Machine-learning estimates, not calculations

1. orthorhombic HfO2 (space group Pca21), Sn-La pair (Sn_{Hf}–La_{Hf}): ML-predicted HSE06 hybrid DFT complex binding energy (La_{Hf}^{+} + Sn_{Hf}^{0} → (La_{Hf}-Sn_{Hf})^{+}, positive = bound) 0.28 eV